Estimated by a model fitted to DFT

With ML-estimated r²SCAN+rVV10, we obtain for I4/mmm NbPd3(112) on Fm-3m Co(111) an ideal work of separation of 3.95 J/m².
Calculations on tetragonal MnPt(101) on top of monoclinic SrAl4O7(100) with ML-estimated r²SCAN+rVV10 (remark: this method failed a lab check: work of separation) yield an ideal work of separation of 0.88 J/m².
Calculations on TiSi2(001) (Cmcm) on top of cubic CaO(100) with ML-estimated r²SCAN+rVV10 (remark: this method failed a lab check: work of separation) yield an ideal work of separation of 0.88 J/m².
With ML-estimated r²SCAN+rVV10, we obtain for cubic LuS(100) on top of rhombohedral MgCN2(01-12) (remark: this method failed a lab check: work of separation) an ideal work of separation of 0.71 J/m².